Approximate values from a learned model for possibly hypothetical materials:

With ML-r2SCAN, we obtain for Ag₉GaPd₂ intermetallic (space group P4/mmm, tetragonal) a formation energy of -0.05 eV per atom.

Calculations on a single gallium impurity atom in Mn (space group P4₁32, cubic) with ML-r2SCAN yield a ΔH_sol (elemental solute reference) of -0.62 eV.

With ML-r2SCAN+rVV10, we obtain for monolayer SnO on Co(10-10) a work of separation without relaxation of 1.62 J m-2.

With ML-r2SCAN, we obtain for amorphous Ga23Zr29S16Se32 (remark: a learned potential made the glass) a low-frequency dielectric constant of 20.4.

Calculations on Zr10Ga2Bi2Sb (space group R-3m) with ML-r2SCAN yield an estimated bandgap of 0.00 eV.

Calculations on Sc2CH2 (space group P-3m1) with ML-r2SCAN yield an estimated bandgap of 0.00 eV.

Calculations on the (101) surface of Ba₃SrF₈ (barium strontium fluoride) (space group I4/mmm, tetragonal) (from the bulk band edges) with ML-HSE06 yield an ionization potential (IP) of 8.63 eV.

Calculations on the (10-14) surface of Pa₂MnN₃ (protactinium manganese nitride) (space group P-3m1, trigonal) with ML-RPBE yield a RPBE-calculated nitrogen adsorption energy ΔE_N* of -1.07 eV.